formula  symmetry  method  remark  result
PaI4Br  I4/m  ML-r2SCAN+rVV10  -  conduction-band density-of-states effective mass 22 m₀
rhombohedral NaHoS2(10-14)/trigonal CaMg2Sb2(0001)  -  ML-r2SCAN+rVV10 with HSE06 band edges  4f levels left out  barrier height for electrons going from the substrate to the film -0.4 eV
interface of Ga0.25Al0.75Sb with Al0.25In0.75As, (001) orientation, at the in-plane lattice constant of InAs0.5625P0.4375  -  ML-HSE06 with spin–orbit coupling  -  predicted Eg(first layer) 1.2 eV
Zr2TaPt  P4/mmm, #123  ML-DFT (r2SCAN)  -  density 12 g cm⁻³